Output of a DFT surrogate for possibly hypothetical materials (not simulated directly):

ML-r2SCAN with HSE06 band edges predicts that the yttrium monoselenide/β-Ga2O3 (001) contact (remark: this method failed a lab check) has an n-type Schottky barrier height of -0.01 eV.
ML-r2SCAN with HSE06 band edges gives the TiFe2/6H-SiC (000-1) contact (remark: this method failed a lab check) an n-type Schottky barrier height of 1.14 eV.
ML-r2SCAN with HSE06 band edges gives the YCu5/SiGe (100) contact (remark: this method failed a lab check) an n-type Schottky barrier height of 0.38 eV.
ML-r2SCAN with HSE06 band edges gives the Sc5Sn3/SiGe (100) contact (remark: this method failed a lab check) an n-type Schottky barrier height of 0.33 eV.
ML-r2SCAN with HSE06 band edges predicts that the platinum dialuminide/Ga2AsP (110) contact (remark: this method failed a lab check) has an n-type Schottky barrier height of 1.15 eV.
ML-r2SCAN with HSE06 band edges predicts that the V3Pd/CdZnTe2 (110) contact (remark: this method failed a lab check) has an n-type Schottky barrier height of 0.45 eV.
ML-r2SCAN with HSE06 band edges predicts that the vanadium tetraphosphide/4H-SiC (000-1) contact (remark: this method failed a lab check) has an n-type Schottky barrier height of 1.15 eV.
ML-r2SCAN with HSE06 band edges predicts that the TiCu/β-Ga2O3 (-201) contact (remark: this method failed a lab check) has an n-type Schottky barrier height of -0.29 eV.
ML-r2SCAN with HSE06 band edges predicts that Lu5Si3 on ZnO(000-1) (remark: this method failed a lab check) has an n-type Schottky barrier height of -0.13 eV.
ML-r2SCAN with HSE06 band edges gives the WIr3/aluminum arsenide (110) contact (remark: this method failed a lab check) an n-type Schottky barrier height of 0.74 eV.
ML-r2SCAN with HSE06 band edges predicts that the MoNi4/InGaAs2 (001) contact (remark: this method failed a lab check) has an n-type Schottky barrier height of 0.00 eV.
ML-r2SCAN with HSE06 band edges gives the Sc2Pt/zinc oxide (000-1) contact (remark: this method failed a lab check) an n-type Schottky barrier height of -0.08 eV.
ML-r2SCAN with HSE06 band edges predicts that the titanium carbide/silicon (100) contact, with Er segregation (remark: this method failed a lab check; 4f levels left out) has an n-type Schottky barrier height of 0.22 eV.
ML-r2SCAN with HSE06 band edges predicts that the ZrNi/4H-SiC (000-1) contact (remark: this method failed a lab check) has an n-type Schottky barrier height of 1.66 eV.
ML-r2SCAN with HSE06 band edges predicts that the iron tetraboride/AlGaN2 (000-1) contact (remark: this method failed a lab check) has an n-type Schottky barrier height of 1.07 eV.
ML-r2SCAN with HSE06 band edges predicts that Sn on O-terminated diamond(001) (remark: this method failed a lab check) has an n-type Schottky barrier height of 3.59 eV.
ML-r2SCAN with HSE06 band edges gives the yttrium dodecaboride/zinc telluride (110) contact (remark: this method failed a lab check) an n-type Schottky barrier height of 0.91 eV.
ML-r2SCAN with HSE06 band edges gives the rhenium/diamond (110) contact (remark: this method failed a lab check) an n-type Schottky barrier height of 4.42 eV.
ML-r2SCAN with HSE06 band edges gives the V4As3/silicon (111) contact (remark: this method failed a lab check) an n-type Schottky barrier height of 0.49 eV.
ML-r2SCAN with HSE06 band edges gives the YGa6/aluminum phosphide (001) contact (remark: this method failed a lab check) an n-type Schottky barrier height of 0.40 eV.
ML-r2SCAN with HSE06 band edges gives the Ni3Sb/β-Ga2O3 (100) contact (remark: this method failed a lab check) an n-type Schottky barrier height of 0.55 eV.
ML-r2SCAN with HSE06 band edges gives the tetraberyllium boride/AlGaN2 (000-1) contact (remark: this method failed a lab check) an n-type Schottky barrier height of 1.39 eV.
ML-r2SCAN with HSE06 band edges predicts that the ZrW2/β-Ga2O3 (100) contact (remark: this method failed a lab check) has an n-type Schottky barrier height of 0.23 eV.
ML-r2SCAN with HSE06 band edges gives the erbium/AlGaN2 (000-1) contact (remark: this method failed a lab check; 4f levels left out) an n-type Schottky barrier height of 1.48 eV.
ML-r2SCAN with HSE06 band edges gives the ScRe2/silicon (111) contact, with Li segregation (remark: this method failed a lab check) an n-type Schottky barrier height of 0.30 eV.
ML-r2SCAN with HSE06 band edges gives the VCoSi/silicon (110) contact, with Zr segregation (remark: this method failed a lab check) an n-type Schottky barrier height of 0.40 eV.
ML-r2SCAN with HSE06 band edges gives the ZrNi2Ga/InGaP2 (001) contact (remark: this method failed a lab check) an n-type Schottky barrier height of 0.66 eV.
ML-r2SCAN with HSE06 band edges predicts that the trimolybdenum silicide/AlGaN2 (000-1) contact (remark: this method failed a lab check) has an n-type Schottky barrier height of 1.54 eV.
ML-r2SCAN with HSE06 band edges gives the V3Rh/cadmium telluride (001) contact (remark: this method failed a lab check) an n-type Schottky barrier height of 0.52 eV.
ML-r2SCAN with HSE06 band edges gives the Re3B/silicon (111) contact (remark: this method failed a lab check) an n-type Schottky barrier height of 0.54 eV.
ML-r2SCAN with HSE06 band edges predicts that Y2Au on ZnO(0001) (remark: this method failed a lab check) has an n-type Schottky barrier height of -0.20 eV.
ML-r2SCAN with HSE06 band edges predicts that TiSi2 on c-BN(110) (remark: this method failed a lab check) has an n-type Schottky barrier height of 2.93 eV.